Machine-learning estimates, not calculations

[ML-estimated HSE06] wurtzite GaN, complex of substitutional rhenium on the gallium sublattice and interstitial copper: pair binding energy (Re_Ga(-1) + Cu_i(+1) + e⁻ → Re_Ga–Cu_i(-1)) = 1.36 eV
[ML-HSE06] zinc-blende ZnSe in F-43m, interstitial lithium beside a phosphorus atom occupying a zinc site: stabilization energy of the pair in P_Zn(-1) + Li_i(+1) → P_Zn–Li_i(0) = 0.85 eV
[surrogate HSE06] rhombohedral LaAlO3, B replacing a La atom next to Ga substituting for Al: fixed-charge binding energy for B_La(+2) + Ga_Al(0) → B_La–Ga_Al(+2) = 0.21 eV
[ML-HSE06] diamond, extra Li atom between lattice sites and the Na_i defect side by side: charge-conserving binding energy for Li_i(-1) + Na_i(+1) → Li_i–Na_i(0) = 2.72 eV
[estimated HSE06] monoclinic HfO2, Fe_Hf-N_i pair: binding energy (positive if they attract) (Fe_Hf(-1) + N_i(+1) → Fe_Hf–N_i(0)) = 1.08 eV
[ML-HSE06] wurtzite ZnO, substitutional In on the Zn site adjacent to As substituting for Zn: pair binding energy for a Fermi level at the conduction band's bottom = -0.33 eV
[ML-predicted HSE06] rutile GeO2, N atom at an interstitial site beside Nb substituting for Ge: binding energy for E_F pinned at the conduction band's bottom = 1.24 eV
[surrogate HSE06] 4H-SiC in P6₃mc, defect pair of a vanadium-for-Si substitution and K in an interstitial position: association energy (positive means attraction) for vanadium_Si¹⁻ + Kᵢ¹⁺ -> (vanadium_Si-Kᵢ)⁰ = 0.96 eV
[ML-HSE06] silicon, one Li atom in an interstitial position directly beside an interstitial C atom: binding energy for C_i(0) + Li_i(+1) → C_i–Li_i(+1) = 0.71 eV
[estimated HSE06] wurtzite BeO, substitutional iodine on the oxygen sublattice paired with magnesium at a beryllium site: binding energy for E_F pinned at mid-gap = 0.36 eV
[surrogate HSE06] β-Ga2O3, Ca occupying one Ga site paired with Cu on the Ga sublattice at nearest-neighbour distance: binding energy associated with Ca_Ga(0) + Cu_Ga(+1) → Ca_Ga–Cu_Ga(+1) = 0.66 eV
[estimated HSE06] zinc-blende CdTe, nearest-neighbor pair of a manganese atom at an interstitial site and sulfur at a tellurium site: binding energy (positive if they attract) (between neutral defects) = -0.01 eV
[ML-HSE06] bixbyite In2O3 in Ia-3, Sb on the In sublattice paired with interstitial O at nearest-neighbour distance: binding energy of the 0 complex = 1.92 eV
[surrogate HSE06] ZnTe in F-43m, sulfur at a tellurium site beside arsenic on the tellurium site: binding energy of the neutral pair = 0.13 eV
[estimated HSE06] cubic ZnS, nearest-neighbour pair of Ti at a site normally held by Zn and As occupying one Zn site: fixed-charge binding energy for As_Zn(+1) + Ti_Zn(+1) → As_Zn–Ti_Zn(+2) = -0.23 eV
[ML-HSE06] α-quartz SiO2, zinc in place of one silicon atom paired with a chromium interstitial: binding energy in the neutral charge state = 6.89 eV
[ML-predicted HSE06] bulk 2H-MoS2, Al_Mo-Ni_i pair: energy gain upon Al_Mo(-2) + Ni_i(+1) → Al_Mo–Ni_i(-1) = 1.42 eV
[ML-HSE06] rutile TiO2, W on the Ti sublattice and S substituting for O side by side: stabilization energy of the pair in S_O(0) + W_Ti(+2) → S_O–W_Ti(+2) = 0.1 eV
[surrogate HSE06] litharge-type SnO, Al on Sn's site next to Na on Sn's site: pair binding energy at total charge 0 = 0.37 eV
[ML-predicted HSE06] w-AlN, Mn at an Al site paired with Ni replacing an Al atom: fixed-charge binding energy for Mn_Al(+2) + Ni_Al(0) → Mn_Al–Ni_Al(+2) = -0.01 eV
[ML-estimated HSE06] cassiterite (SnO2), 1NN complex of one P atom in place of a host O atom with H at an interstitial site: binding energy (positive if they attract) (P_O(-1) + H_i(+1) → P_O–H_i(0)) = 1.13 eV
[surrogate HSE06] zircon, ZrSiO4, Mg_Si substitution beside lithium at a silicon site: energy released by the reaction Li_Si(-1) + Mg_Si(-2) → Li_Si–Mg_Si(-3) = 0.09 eV
[ML-predicted HSE06] monoclinic ZrO2 in P21/c, Ba atom occupying a Zr site paired with interstitial Fe: binding energy evaluated at the host's own trapped hole's level = -0.34 eV
[ML-HSE06] crystalline InGaZnO4, with Ga and Zn ordered in rows, Al on Zn's site next to Sc on Ga's site: charge-conserving binding energy for Al_Zn(+1) + Sc_Ga(0) → Al_Zn–Sc_Ga(+1) = 0.05 eV
[estimated HSE06] fluorite CeO2, Y at a site normally held by Ce next to a single Na interstitial: binding energy (positive if they attract) (between neutral defects) = 3.29 eV
[estimated HSE06] orthorhombic Si2N2O, O on N's site next to W on Si's site: binding energy in the neutral charge state = 1.8 eV
[estimated HSE06] h-BN in P63/mmc, complex of silver at a boron site and substitutional gallium on the boron sublattice: binding energy of the pair in charge state -1 = 0.42 eV
[ML-HSE06] 2H-WSe2 in P63/mmc, interstitial Na atom adjacent to the Co interstitial: binding energy (Fermi level at the valence band's top) = -0.35 eV
[surrogate HSE06] cubic GaAs, carbon in place of one arsenic atom next to indium at a gallium site: binding energy (Fermi level at mid-gap) = 0.07 eV
[ML-predicted HSE06] SiGe, ordered as zinc blende (the real alloy is random), Ba-on-Si substitution paired with B substituting for Si at nearest-neighbour distance: binding energy in the neutral charge state = 0.76 eV
[ML-HSE06] cubic BAs in F-43m, F_i defect paired with the As vacancy at nearest-neighbour distance: binding energy (positive if they attract) (v_As(+1) + F_i(-1) → v_As–F_i(0)) = 2.89 eV
[ML-estimated HSE06] rock-salt MgO, complex of Y at a site normally held by Mg and one Sc atom in place of a host Mg atom at nearest-neighbour separation: binding energy (positive if they attract) (Fermi level at the valence band's top) = -0.46 eV